Estimated by a model fitted to DFT

According to ML-predicted r2SCAN, the nitrogen–vacancy pair moving on the oxygen sublattice in HfO2 in No. 14 (monoclinic, charge state +1) has a migration barrier of 2.25 eV.